Approximate values from a learned model for real and hypothetical materials

[ML-r²SCAN] AlReRu (Fddd, No. 70): net magnetization = 0.016 T
[ML-r²SCAN] Zr6VAs2 (P-62m, No. 189): interband ε2 at 0.5 eV = 73
[ML-r²SCAN+rVV10] MoInGe2 (I4/mmm): V/N = 18.3 Å3/atom
[ML-r²SCAN] Sr2PdAu (Amm2, No. 38): average speed of sound = 1.92 km s⁻¹
[ML-r²SCAN+rVV10] CuIn3Se5 (P4/n, No. 85): Debye temperature θD = 186 K
[ML-r²SCAN] CuFeRh4O8 (F-43m): largest phonon frequency in the Brillouin zone = 629 cm-1
[ML-r²SCAN] Nb2Ta9S6 (P-62m): elastic constant C12 = 108 GPa
[ML-r²SCAN] LaZn3 (Pnma, No. 62): ⟨ε2^inter⟩ (800–2500 nm) = 41.8
[ML-r²SCAN] HfGeSeN2 (P-1): average speed of sound = 2.59 km s⁻¹
[ML-HSE06, of the electrons alone, at long wavelengths] Na2RhBSe4 (I-4): birefringence magnitude = 0.491
[ML-r²SCAN and HSE06] AgPd2Cl5 (C2/m, No. 12): strongest infrared line wavenumber = 326 cm-1
[ML-r²SCAN with spin–orbit coupling] MgAu2(SO4)4 (Pmmn, No. 59): r2SCAN band gap with spin-orbit coupling = 2.24 eV
[ML-r²SCAN] Ti5Re11Si3Ir2 (P3m1, No. 156): SOC-corrected cohesive energy = 6.68 eV per atom
[ML-r²SCAN] NdCoSi3 (I4mm, No. 107): ε2 at 633 nm = 27.3
[ML-HSE] Rb6Si2Se7 (P21/c): electronic dipole polarizability = 53.1 Å³ per formula unit
[ML-r²SCAN] Ca3AgIn3 (C2/m, No. 12): reflectivity at 633 nm = 62.2 %